Machine-learning estimates, not calculations

Calculations on the Ge_Sr–Cuᵢ complex in tetragonal STO with ML-HSE06 hybrid DFT yield a pair binding energy (Ge_Sr²⁺ + Cuᵢ²⁺ -> (Ge_Sr–Cuᵢ)⁴⁺, positive if bound) of 0.4 eV.
Calculations on the W_C–Nᵢ complex in 4H-silicon carbide with estimated HSE06 hybrid DFT yield a pair binding energy (W_C⁺ + Nᵢ⁻ -> (W_C–Nᵢ)⁰, positive if bound) of 1.53 eV.
With ML-estimated r2SCAN meta-GGA, we obtain for Srᵢ diffusion in zinc sulphide (F-43m) (zinc-blende, q = +2) a migration barrier of 1.13 eV.
With ML-estimated HSE06 hybrid DFT, we obtain for Si migration by the interstitial mechanism in LaAlO3 (R-3c) (rhombohedral, charge +4) a migration barrier of 2.21 eV.
With ML-estimated HSE06 hybrid DFT, we obtain for the V_Hf–Niᵢ complex in baddeleyite-type hafnia a pair binding energy (V_Hf⁰ + Niᵢ²⁺ -> (V_Hf–Niᵢ)²⁺, positive if bound) of 2.57 eV.
With ML-estimated HSE06 hybrid DFT, we obtain for the Na_Al–Oᵢ complex in sapphire (aluminum oxide) a pair binding energy (Na_Al²⁻ + Oᵢ²⁻ -> (Na_Al–Oᵢ)⁴⁻, positive if bound) of -0.69 eV.
With ML-HSE06 hybrid DFT, we obtain for W on Si's site next to interstitial Fe in diamond cubic Si (Fd-3m) (remark: shallow levels aren't counted) a (+/0) charge transition level above the VBM of 0.84 eV.
With ML-HSE06 hybrid DFT, we obtain for Crᵢ diffusion in tin monoxide (P4/nmm) (tetragonal, q = +2) a migration barrier of 0.72 eV.
Calculations on Hf on La's site next to Mo on La's site in hexagonal La2O3 (P-3m1) with estimated HSE06 hybrid DFT yield a pair binding energy (Hf_La⁻ + Mo_La³⁻ -> (Hf_La–Mo_La)⁴⁻, positive if bound) of 0.44 eV.
Calculations on the V_N–Kᵢ complex in boron nitride (F-43m) with estimated HSE06 hybrid DFT yield a pair binding energy (V_N⁻ + Kᵢ⁺ -> (V_N–Kᵢ)⁰, positive if bound) of 3.18 eV.
Calculations on the C_N–Hf_Ga complex in wurtzite gallium nitride (P6₃mc) with estimated HSE06 hybrid DFT yield a pair binding energy (C_N⁻ + Hf_Ga⁺ -> (C_N–Hf_Ga)⁰, positive if bound) of 0.5 eV.
With ML-predicted r2SCAN meta-GGA, we obtain for Pt migration by the vacancy mechanism in TaN (P-6m2) (WC-type, on N's site, paired with a vacancy of N) a migration barrier of 4.88 eV.
With ML-HSE06 hybrid DFT, we obtain for the Naᵢ–Oᵢ complex in monoclinic zirconium dioxide a pair binding energy (neutral pair from neutral constituents, positive if bound) of 2.73 eV.
Calculations on the Al_Ga–Be_In complex in IGZO (P2/m) (compositionally ordered alloy) with surrogate HSE06 hybrid DFT (remark: shallow levels aren't counted) yield a (0/-) charge transition level above the VBM of 0.79 eV.
With ML-estimated r2SCAN meta-GGA, we obtain for Gaᵢ diffusion in tungsten diselenide (P6₃/mmc) (bulk 2H, q = +3) a migration barrier of 1.14 eV.
With ML-estimated HSE06 hybrid DFT, we obtain for the As_N–Nᵢ complex in 2H-aluminum nitride a pair binding energy (neutral pair from neutral constituents, positive if bound) of 0.61 eV.